Machine-learning estimates, not calculations

{"compound": "Pm-3m ZrRh3(110) on R-3m KHoS2(10-14)", "method": "surrogate r2SCAN+rVV10", "remark": "this method failed a lab check: work of separation", "separation work [J/m2]": 1.86}
{"compound": "orthorhombic MoGe2(100)/hexagonal NbGe2(0001) junction", "method": "surrogate r2SCAN+rVV10", "separation work [J/m2]": 2.59}
{"compound": "hexagonal Ti(0001)/cubic LaMg3(100) junction", "method": "surrogate r2SCAN+rVV10", "separation work [J/m2]": 2.41}
{"compound": "tetragonal Mo2B(211)/tetragonal NbPd3(112) junction", "method": "surrogate r2SCAN+rVV10", "separation work [J/m2]": 4.26}
{"compound": "cubic Mo3Ga(110)/cubic Fe3O4(110) junction", "method": "surrogate r2SCAN+rVV10", "separation work [J/m2]": 3.38}
{"compound": "P4/nmm BaZrN2(001) on Fm-3m PbS(110)", "method": "surrogate r2SCAN+rVV10", "separation work [J/m2]": 0.65}
{"compound": "P4132 Mo3Al2C(100) on P42/nmc HgI2(001)", "method": "surrogate r2SCAN+rVV10", "remark": "this method failed a lab check: work of separation", "separation work [J/m2]": 1.29}
{"compound": "cubic Cu(100)/W(100) (Pm-3n) junction", "method": "surrogate r2SCAN+rVV10", "separation work [J/m2]": 4.7}
{"compound": "tetragonal MoSi2(101)/rhombohedral PtCoO2(01-12) junction", "method": "surrogate r2SCAN+rVV10", "separation work [J/m2]": 2.76}
{"compound": "Si2N2O(110)/Al3Sc(111) interface", "method": "surrogate r2SCAN+rVV10", "remark": "this method failed its lab check", "ideal work of separation (W_sep) [J/m2]": 1.88}
{"compound": "cubic ThO2(110)/orthorhombic SrZrO3(001) junction", "method": "surrogate r2SCAN+rVV10", "separation work [J/m2]": 1.39}
{"compound": "orthorhombic Y3Ge5(010)/monoclinic TaAs2(20-1) junction", "method": "surrogate r2SCAN+rVV10", "separation work [J/m2]": 1.82}